Surrogate-model predictions

1. lanthanum(0001) (P6$_{3}$/mmc) on top of TbNiSb(110) (F-43m): estimated r2SCAN+rVV10 (remark: this method failed a lab check: work of separation) work of separation 2.2 J/m²
2. zirconium monosulfide (001) (P4/nmm) on top of sodium(110) (Im-3m): estimated r2SCAN+rVV10 work of separation 0.54 J/m²
3. diyttrium carbide (0001) (R-3m) on top of barium hexafluorostannate (11-20) (R-3): estimated r2SCAN+rVV10 (remark: this method failed a lab check: work of separation) work of separation 4.06 J/m²
4. indium(101) (I4/mmm) on top of actinium(110) (Fm-3m): estimated r2SCAN+rVV10 work of separation 1.9 J/m²